Task: estimate the ML-DFT-r2SCAN result for a Ga3Tl/a-SiO2 gate stack (remark: a learned potential made the glass; this method failed a lab check).
Answer: effective work function 3.9 eV

Task: estimate the ML-DFT-r2SCAN result for crystalline Mn3Pb on amorphous Al2O3 (remark: a learned potential made the glass; this method failed a lab check).
Answer: effective work function 4.3 eV

Q: What does ML-DFT-r2SCAN give for a crystalline CuWN2/a-HfO2 gate stack, interfacial oxygen 7 nm⁻² (remark: a learned potential made the glass; this method failed a lab check)?
A: The effective work function is 5.3 eV.

Q: What does ML-DFT-r2SCAN give for MgPt on amorphous HfO2 with 2 O/nm² between them (remark: a learned potential made the glass; this method failed a lab check)?
A: The effective work function is 4.2 eV.

Task: estimate the ML-DFT-r2SCAN result for a LuTa/a-ZrO2 gate stack (remark: a learned potential made the glass; this method failed a lab check).
Answer: effective work function 3.6 eV

Q: What does ML-DFT-r2SCAN give for a FePd/a-SiO2 gate stack (remark: a learned potential made the glass; this method failed a lab check)?
A: The effective work function is 4.5 eV.

Task: estimate the ML-DFT-r2SCAN result for a crystalline Cr3Nb/a-HfO2 gate stack (remark: a learned potential made the glass; this method failed a lab check).
Answer: effective work function 3.9 eV

Task: estimate the ML-DFT-r2SCAN result for a crystalline Tc3V/a-HfO2 gate stack (remark: a learned potential made the glass; this method failed a lab check).
Answer: effective work function 4.2 eV

Q: What does ML-DFT-r2SCAN give for an IrMg/a-ZrO2 gate stack (remark: a learned potential made the glass; this method failed a lab check)?
A: The effective work function is 3.6 eV.

Task: estimate the ML-DFT-r2SCAN result for Mg3Hf on amorphous ZrO2 (remark: a learned potential made the glass; this method failed a lab check).
Answer: effective work function 3.5 eV

Task: estimate the ML-DFT-r2SCAN result for crystalline TiMg on amorphous ZrO2 with 4.5 O/nm² between them (remark: a learned potential made the glass; this method failed a lab check).
Answer: effective work function 3.5 eV

Q: What does ML-DFT-r2SCAN give for a NiHf/a-HfO2 gate stack (remark: a learned potential made the glass; this method failed a lab check)?
A: The effective work function is 3.6 eV.

Task: estimate the ML-DFT-r2SCAN result for an Ag3Pt/a-SiO2 gate stack (remark: a learned potential made the glass; this method failed a lab check).
Answer: effective work function 4.0 eV

Q: What does ML-DFT-r2SCAN give for crystalline La3CrN4 on amorphous HfO2 with 4.5 O/nm² between them (remark: a learned potential made the glass; this method failed a lab check)?
A: The effective work function is 4.0 eV.

Q: What does ML-DFT-r2SCAN give for CaMo on amorphous HfO2 (remark: a learned potential made the glass; this method failed a lab check)?
A: The effective work function is 3.3 eV.

Q: What does ML-DFT-r2SCAN give for a crystalline Hf3YN4/a-HfO2 gate stack (remark: a learned potential made the glass; this method failed a lab check)?
A: The effective work function is 3.4 eV.